Machine-learning estimates, not calculations

## V3Sb(100)/Mo5Si3(100) interface
ML-estimated r²SCAN+rVV10 results
interfacial work of separation: 4.43 J/m2

## DyH2(111)/TaIr3(111) interface
ML-estimated r²SCAN+rVV10 results
interfacial work of separation: 3.12 J/m2

## Ba2TiO4(10-1)/InAs(110) interface
ML-estimated r²SCAN+rVV10 results
interfacial work of separation: 1.01 J/m2

## K2Te(111)/Ge(110) interface
ML-estimated r²SCAN+rVV10 results
interfacial work of separation: 0.34 J/m2

## Hf2S(0001)/HfSiO4(100) interface
ML-estimated r²SCAN+rVV10 results
remark: this method failed a lab check: work of separation
interfacial work of separation: 1.98 J/m2

## Sr(10-11)/Mg3NF3(100) interface
ML-estimated r²SCAN+rVV10 results
remark: this method failed a lab check: work of separation
interfacial work of separation: 0.56 J/m2

## TiW(100) [bcc (100)]/P(010) interface
ML-estimated r²SCAN+rVV10 results
remark: this method failed a lab check: work of separation
interfacial work of separation: 4.06 J/m2

## TiB2(10-11)/InGaO3(0001) interface
ML-estimated r²SCAN+rVV10 results
remark: this method failed a lab check: work of separation
interfacial work of separation: 2.06 J/m2

## HoMg(100)/La2Zr2O7(110) interface
ML-estimated r²SCAN+rVV10 results
remark: this method failed a lab check: work of separation
interfacial work of separation: 1.33 J/m2

## Mo3B2(100)/Ti5Se4(110) interface
ML-estimated r²SCAN+rVV10 results
interfacial work of separation: 2.38 J/m2

## KMnF3(100)/CaCl2(010) interface
ML-estimated r²SCAN+rVV10 results
interfacial work of separation: 0.64 J/m2

## Sc3InN(110)/LaMg3(111) interface
ML-estimated r²SCAN+rVV10 results
interfacial work of separation: 2.1 J/m2

## Pm-3m TmAu(110) on P4/mbm Mo3B2(201)
ML-estimated r²SCAN+rVV10 results
interfacial work of separation: 3.29 J/m2

## Cmcm NiB(111) on Fm-3m Co2FeAl(110)
ML-estimated r²SCAN+rVV10 results
interfacial work of separation: 4.35 J/m2

## Fm-3m ScSb(100) on Cmcm Zr3AlN(001)
ML-estimated r²SCAN+rVV10 results
interfacial work of separation: 2.05 J/m2

## Fm-3m Rh2P(111) on I4/mmm In(110)
ML-estimated r²SCAN+rVV10 results
interfacial work of separation: 2.15 J/m2

## Cu2CdSnTe4(001)/Ba2PbO4(001) interface
ML-estimated r²SCAN+rVV10 results
interfacial work of separation: 0.71 J/m2

## HfC(100)/Pd4S(001) interface
ML-estimated r²SCAN+rVV10 results
interfacial work of separation: 3.1 J/m2

## Al(110)/HoS(100) interface
ML-estimated r²SCAN+rVV10 results
interfacial work of separation: 1.24 J/m2

## AuZn(100)/BaPdS2(010) interface
ML-estimated r²SCAN+rVV10 results
remark: this method failed a lab check: work of separation
interfacial work of separation: 1.09 J/m2

## NbB2(0001)/Ir(111) interface
ML-estimated r²SCAN+rVV10 results
interfacial work of separation: 6.25 J/m2

## ThRh3(110)/Zr5Al3C(10-10) interface
ML-estimated r²SCAN+rVV10 results
interfacial work of separation: 4.78 J/m2

## MoSe2(0001)/BaMoO4(101) interface
ML-estimated r²SCAN+rVV10 results
interfacial work of separation: 0.3 J/m2

## Immm V3B4(001) on I4/mmm WSi2(110)
ML-estimated r²SCAN+rVV10 results
interfacial work of separation: 4.63 J/m2

## V3Sn(100)/Ta2Si(101) interface
ML-estimated r²SCAN+rVV10 results
interfacial work of separation: 4.53 J/m2

## Ti6O(10-10)/ZnO(10-10) interface
ML-estimated r²SCAN+rVV10 results
remark: this method failed a lab check: work of separation
interfacial work of separation: 3.37 J/m2

## ScAl3(111)/Al(110) interface
ML-estimated r²SCAN+rVV10 results
interfacial work of separation: 1.84 J/m2

## LuRh2(110)/Ti3AlC2(0001) interface
ML-estimated r²SCAN+rVV10 results
interfacial work of separation: 4.58 J/m2

## Fm-3m Yb(100) on Cmcm ZrSi2(001)
ML-estimated r²SCAN+rVV10 results
interfacial work of separation: 2.2 J/m2

## FePd(101)/Pt2Te3(0001) interface
ML-estimated r²SCAN+rVV10 results
interfacial work of separation: 1.47 J/m2

## Ta2Si(101)/MoC(10-10) interface
ML-estimated r²SCAN+rVV10 results
interfacial work of separation: 4.69 J/m2

## ScVO4(101)/GaP(110) interface
ML-estimated r²SCAN+rVV10 results
interfacial work of separation: 0.57 J/m2